Machine-learning estimates, not calculations

With ML-estimated HSE06, we obtain for the Ge_{Hf}-Cr_{i} complex in ordered Hf0.5Zr0.5O2 (Pc) (an ordered alloy) a complex binding energy (Ge_{Hf}^1- + Cr_{i}^0 → (Ge_{Hf}-Cr_{i})^1-, positive = bound) of 1.18 eV.

Calculations on the In_{Ga}-Si_{O} complex in monoclinic gallia with estimated HSE06 yield a complex binding energy (neutral defects, positive = bound) of -0.02 eV.

With ML-HSE06, we obtain for Ba on Al's site next to Si on N's site in wurtzite AlN (P63mc) a complex binding energy (neutral defects, positive = bound) of 2.35 eV.

With ML-HSE06, we obtain for interstitial Ga next to interstitial Ni in zinc-blende GaAs (F-43m) a complex binding energy (Ga_{i}^3+ + Ni_{i}^0 → (Ga_{i}-Ni_{i})^3+, positive = bound) of 0.2 eV.

Calculations on aluminum replacing boron paired with vanadium at an interstitial site in h-boron nitride with surrogate HSE06 yield a complex binding energy (Fermi energy at the conduction band edge, positive = bound) of 2.14 eV.

Calculations on the C_{Al}-V_{Al} complex in theta-aluminium oxide with ML-predicted HSE06 yield a complex binding energy (Fermi energy at the valence band edge, positive = bound) of -0.03 eV.

Calculations on the P_{O}-Cu_{i} complex in zincite (zinc(II) oxide) with ML-predicted HSE06 yield a complex binding energy (P_{O}^1+ + Cu_{i}^2+ → (P_{O}-Cu_{i})^3+, positive = bound) of -0.17 eV.

Calculations on the V_{O}-Cu_{i} complex in monoclinic hafnium dioxide with ML-predicted HSE06 yield a complex binding energy (Fermi level at the host's own trapped hole's level, positive = bound) of -1.09 eV.

Calculations on the C_{La}-Li_{i} complex in A-type lanthanum(III) oxide with estimated HSE06 yield a complex binding energy (C_{La}^3+ + Li_{i}^1+ → (C_{La}-Li_{i})^4+, positive = bound) of 0.41 eV.

With ML-HSE06, we obtain for the C_{Si}-Ni_{Si} complex in 4H-carborundum (P63mc) a complex binding energy (C_{Si}^0 + Ni_{Si}^2- → (C_{Si}-Ni_{Si})^2-, positive = bound) of 0.09 eV.

Calculations on the Y_{In}-V_{O} complex in bixbyite indium sesquioxide (Ia-3) with ML-predicted HSE06 yield a complex binding energy (Y_{In}^0 + V_{O}^2+ → (Y_{In}-V_{O})^2+, positive = bound) of -0.14 eV.

Calculations on the Hf_{Ti}-Cu_{i} complex in rutile (titania) with estimated HSE06 yield a complex binding energy (neutral defects, positive = bound) of 0 eV.

Calculations on the Fe_{Ge}-Li_{Ge} complex in diamond-cubic germanium (Fd-3m) with ML-HSE06 yield a complex binding energy (neutral defects, positive = bound) of 0.9 eV.

Calculations on the C_{Ga}-Ca_{Ga} complex in wurtzite gallium(III) nitride (P63mc) with estimated HSE06 yield a complex binding energy (C_{Ga}^1+ + Ca_{Ga}^0 → (C_{Ga}-Ca_{Ga})^1+, positive = bound) of 1.52 eV.